Estimates for ideal, clean interfaces

1. hexagonal tungsten carbide (101̄0) on an AlB2-type ytterbium disilicide (112̄1) substrate: estimated r²SCAN+rVV10 work of separation 3.04 J/m²
2. Al-terminated lithium aluminate (101) covered by CuZn(110): estimated r²SCAN+rVV10 (remark: this method failed a lab check: a work of adhesion's change between two substrates) work of separation 1.26 J/m²
3. I4/mcm Hf2Si(001) on Fd-3m Ge(100): estimated r²SCAN+rVV10 (remark: this method failed a lab check: work of separation) work of separation 3.13 J/m²
4. P4/nmm BaHBr(001) on R-3m AgScO2(01-12): estimated r²SCAN+rVV10 work of separation 0.41 J/m²
5. rutile-structured germanium dioxide (100) covered by Pt₃Sn(111): estimated r²SCAN+rVV10 (remark: this method failed a lab check: a work of adhesion's change between two substrates) work of separation 0.54 J/m²
6. cubic LaNi₂(100) on an orthorhombic Ta₅B₆(010) substrate: estimated r²SCAN+rVV10 work of separation 4.53 J/m²
7. P-3m1 NiTe2(0001) on Pnma PbCl2(001): estimated r²SCAN+rVV10 (remark: this method failed a lab check: work of separation) work of separation 0.27 J/m²
8. I41/amd Sn(101) on Fm-3m HfC(100): estimated r²SCAN+rVV10 work of separation 1.61 J/m²
9. Cmc21 Rb2Se3(010) on P42/nmc Zn3P2(001): estimated r²SCAN+rVV10 work of separation 0.74 J/m²
10. Pm-3m NiAl(110) on Pm-3n V3Sb(100): estimated r²SCAN+rVV10 work of separation 3.2 J/m²
11. hexagonal gallium(II) sulfide (0001) on a trigonal bismuth phosphate (101̄0) substrate: estimated r²SCAN+rVV10 work of separation 0.1 J/m²
12. cubic silicon(100) on a tetragonal Rb₂HgO₂(001) substrate: estimated r²SCAN+rVV10 work of separation 0.29 J/m²
13. rhombohedral CuRhO₂(112̄0) on a rhombohedral copper indium oxide (011̄2) substrate: estimated r²SCAN+rVV10 work of separation 1.3 J/m²
14. hexagonal BaAgP(101̄0) on a cubic silicon(100) substrate: estimated r²SCAN+rVV10 work of separation 1.65 J/m²
15. orthorhombic CaTi₂O₄(010) on a L12 trinickel silicide (110) substrate: estimated r²SCAN+rVV10 work of separation 2.64 J/m²
16. pyrochlore bismuth iridate (110) on an orthorhombic Sr₂SnS₄(010) substrate: estimated r²SCAN+rVV10 (remark: this method failed a lab check: work of separation) work of separation 1.31 J/m²
17. I-43m Ca4Al6O13(100) on F-43m GaSb(100): estimated r²SCAN+rVV10 work of separation 0.74 J/m²
18. Fm-3m TaN(100) on F-43m CdTe(100): estimated r²SCAN+rVV10 (remark: this method failed a lab check: work of separation) work of separation 0.73 J/m²
19. 1T-PdTe₂(0001) on a tetragonal Ba₂HfS₄(001) substrate: estimated r²SCAN+rVV10 (remark: this method failed a lab check: work of separation) work of separation 0.44 J/m²
20. tetragonal Ir₃Si(110) on a tetragonal tin monoxide (001) substrate: estimated r²SCAN+rVV10 (remark: this method failed a lab check: work of separation) work of separation 2.51 J/m²
21. bcc tungsten(110) on a cubic ScAuSn(110) substrate: estimated r²SCAN+rVV10 (remark: this method failed a lab check: work of separation) work of separation 3.91 J/m²
22. hexagonal zinc(0001) on an α-Mg₃Sb₂(101̄1) substrate: estimated r²SCAN+rVV10 (remark: this method failed a lab check: work of separation) work of separation 0.67 J/m²
23. hexagonal magnesium(0001) on a hexagonal manganese telluride (101̄2) substrate: estimated r²SCAN+rVV10 (remark: this method failed a lab check: work of separation) work of separation 0.83 J/m²
24. hexagonal iron monostannide (0001) on a hexagonal lanthanum bromide (101̄0) substrate: estimated r²SCAN+rVV10 (remark: this method failed a lab check: work of separation) work of separation 0.42 J/m²
25. fcc copper(111) on a cubic calcium(100) substrate: estimated r²SCAN+rVV10 work of separation 2.1 J/m²
26. orthorhombic titanium monosilicide (110) on a fcc aluminum(111) substrate: estimated r²SCAN+rVV10 work of separation 2.31 J/m²
27. rhombohedral PdCoO₂(011̄2) on a cubic barium stannate (100) substrate: estimated r²SCAN+rVV10 (remark: this method failed a lab check: work of separation) work of separation 2.08 J/m²
28. cubic MgAu(110) on an orthorhombic ruthenium diboride (110) substrate: estimated r²SCAN+rVV10 work of separation 2.74 J/m²
29. baddeleyite-structured zirconia(1̄11) covered by barium(110): estimated r²SCAN+rVV10 (remark: this method failed a lab check: a work of adhesion's change between two substrates) work of separation 0.97 J/m²
30. monoclinic Pt₃Si(110) on a rhombohedral RbHoSe₂(101̄4) substrate: estimated r²SCAN+rVV10 (remark: this method failed a lab check: work of separation) work of separation 1.16 J/m²
31. P63/mmc Zr(0001) on P-6m2 ZrTe(10-10): estimated r²SCAN+rVV10 work of separation 2.31 J/m²
32. hexagonal tungsten carbide (101̄0) on a tetragonal MnIr(101) substrate: estimated r²SCAN+rVV10 work of separation 4.42 J/m²